Estimates for ideal, clean interfaces

compound	theory	remark	W_sep [J/m^2]
Fe₃O₄ (100) (Fd-3m) on a CaCl₂ (010) (Pnnm) substrate	surrogate r2SCAN+rVV10	this method failed a lab check: work of separation	0.5
Ag₂GeO₃ (011) (P2₁2₁2₁) on a CdTe (110) (F-43m) substrate	surrogate r2SCAN+rVV10	-	1.15
P63/mcm Zr5Si3(0001) on P63/mmc Ti2AlC(0001)	surrogate r2SCAN+rVV10	-	4.03
P-3m1 Nd2O2S(0001) on R-3m Tl2O(0001)	surrogate r2SCAN+rVV10	-	0.47
YMg (110) (Pm-3m) on a ZrW₂ (110) (Fd-3m) substrate	surrogate r2SCAN+rVV10	-	3.49
Pm-3m CsPbBr3(100) on Pm-3m CsAu(110)	surrogate r2SCAN+rVV10	-	0.6
Ni₂Ge (001) (Pnma) on a Mn₂Au (001) (I4/mmm) substrate	surrogate r2SCAN+rVV10	-	3.62
LiZn (110) (Fd-3m) on an InGaAs₂ (100) (P-4m2) [zincblende (110)] substrate	surrogate r2SCAN+rVV10	this method failed a lab check: work of separation	1.74
Al₄C₃ (0001) (R-3m) on an Au₂O₃ (100) (Fdd2) substrate	surrogate r2SCAN+rVV10	-	2.26
CoSi (100) (P2₁3) on a PmPo (100) (Fm-3m) substrate	surrogate r2SCAN+rVV10	-	2.2
NbO (110) (Pm-3m) on a SrTl (100) (Pm-3m) substrate	surrogate r2SCAN+rVV10	-	1.61
Cu₂SnTe₃ (010) (Imm2) on a BaF₂ (110) (Fm-3m) substrate	surrogate r2SCAN+rVV10	this method failed a lab check: work of separation	0.42
Cu₂SnTe₃ (010) (Imm2) on a Xe (111) (Fm-3m) substrate	surrogate r2SCAN+rVV10	this method failed a lab check: work of separation	0.15
I4/mmm BaO2(001) on Pnma Ba3GeO(010)	surrogate r2SCAN+rVV10	-	0.76
InSe (0001) (R3m) on a CaPtF₆ (01-12) (R-3) substrate	surrogate r2SCAN+rVV10	-	0.22
CaSnF₆ (01-12) (R-3) on a CaCN₂ (11-20) (R-3m) substrate	surrogate r2SCAN+rVV10	-	0.98
Mo (100) (Im-3m) on a Ti₂O₃ (11-20) (R-3c) substrate	surrogate r2SCAN+rVV10	-	2.93
MgWO₄ (−111)/Ni (111) interface	surrogate r2SCAN+rVV10	this method failed a lab check: a work of adhesion's change between two substrates	1.1
MoN (10-10) (P6₃mc) on a Sr₃As₄ (110) (Fdd2) substrate	surrogate r2SCAN+rVV10	this method failed a lab check: work of separation	1.46
P63/mmc Zr2InN(10-10) on I4/mmm Ba4As2O(001)	surrogate r2SCAN+rVV10	this method failed a lab check: work of separation	1.15
Nb (110) (Im-3m) on a ThSe (100) (Fm-3m) substrate	surrogate r2SCAN+rVV10	-	2.24
GaP (110) (F-43m) on a SrIn₂O₄ (001) (Pnma) substrate	surrogate r2SCAN+rVV10	-	1.13
Ta₂O₅ (100)/Ti (0001) interface	surrogate r2SCAN+rVV10	this method failed a lab check: a work of adhesion's change between two substrates	3.37
Fe₃Al₂Si₄ (001) (Cmcm) on an Ir₄Si₅ (001) (P2₁/m) substrate	surrogate r2SCAN+rVV10	-	3.97
Bi₂O₃ (−101)/Zr (0001) interface	surrogate r2SCAN+rVV10	this method failed a lab check: a work of adhesion's change between two substrates	4.05
Hf-terminated HfB₂ (0001)/Pb (001) interface	surrogate r2SCAN+rVV10	this method has passed no lab check, and failed one on pairs that react	2.49
MoO₂ (001) (P4₂/mnm) on a PmPo (100) (Fm-3m) substrate	surrogate r2SCAN+rVV10	-	1.84
KMgF₃ (110)/CuAu (101) interface	surrogate r2SCAN+rVV10	this method failed a lab check: a work of adhesion's change between two substrates	0.47
MnAs (10-10) (P6₃/mmc) on a BaF₂ (111) (Fm-3m) substrate	surrogate r2SCAN+rVV10	this method failed a lab check: work of separation	0.45
Bi₂Ir₂O₇ (100) (Fd-3m) on a Bi₁₂GeO₂₀ (100) (I23) substrate	surrogate r2SCAN+rVV10	this method failed a lab check: work of separation	1.2
Cmcm SrSn(010) on R-3m B(10-11)	surrogate r2SCAN+rVV10	this method failed a lab check: work of separation	1.71
ZrMo₂ (110) (Fd-3m) on a NaCl (100) (Fm-3m) substrate	surrogate r2SCAN+rVV10	this method failed a lab check: work of separation	0.8